# Output of a DFT surrogate

Co2Y4O9 (C2/m) by ML-r²SCAN -> mean lattice thermal conductivity with one isotope of each element at 300 K by the Boltzmann equation in r2SCAN 3.4 W/(m K)